1. Pd5RhSc4 [C2/m]: ML-DFT-r2SCAN plasma frequency ωp 3.63 eV
2. amorphous Co37Ni33B30 alloy: ML-DFT-r2SCAN (remark: a learned potential made the glass; the modulus is about 15% above a fully relaxed glass's) Young's modulus 174 GPa
3. PtPd3In2 [Cmmm]: ML-DFT-r2SCAN incompressibility 161 GPa
4. Y17GdB6O36 (11-1) [Cm]: ML-DFT-r2SCAN specific surface energy 1.14 J m-2